Estimated by a model fitted to DFT

We ran ML-predicted r2SCAN+rVV10 on the hexagonal BN (0001)/rhombohedral RbTmO2 (0001) interface and found that its interfacial work of separation is 0.21 J/m².
We ran ML-predicted r2SCAN+rVV10 on the fcc Cu (110)/face-centered cubic Th (111) interface and found that its interfacial work of separation is 3.08 J/m².
When the cubic Fe (100)/MgCu2-type NdPt2 (100) interface is calculated with ML-predicted r2SCAN+rVV10, the interfacial work of separation is 3.52 J/m².
We ran ML-predicted r2SCAN+rVV10 on the tetragonal Mn3Ga (001)/cubic TiW (110) [bcc (110)] interface and found that its interfacial work of separation is 4.15 J/m².
When the tetragonal Pt2Si (100)/rhombohedral PdCoO2 (01-15) interface is calculated with ML-predicted r2SCAN+rVV10, the interfacial work of separation is 2.39 J/m².
When Fm-3m NiSi2(111) on Pm-3m ZrRu(110) is calculated with ML-predicted r2SCAN+rVV10, the interfacial work of separation is 3.78 J/m².
We ran ML-predicted r2SCAN+rVV10 on the tetragonal Hf3Si2 (100)/tetragonal TlAlF4 (001) interface (remark: this method failed a lab check: work of separation) and found that its interfacial work of separation is 1.36 J/m².
We ran ML-predicted r2SCAN+rVV10 on the cubic LaCd (110)/full-Heusler Co2FeAl (110) interface and found that its interfacial work of separation is 3.11 J/m².